Neural-network predictions for real and hypothetical materials

[ML-DFT-HSE06] Li₄MnPdO₆ (C2): high-frequency relative permittivity = 5.13
[ML-DFT-HSE06] Mn₅ZnSi₃F₂₄ (Pna2₁): high-frequency relative permittivity = 2.05
[ML-r2SCAN+rVV10 and HSE06] Mn₂BeGa₈HgSe₈S₈ (P4̄): high-frequency relative permittivity = 6.07
[ML-DFT-HSE06] SrNiF4 (I4/mcm): high-frequency relative permittivity = 2.20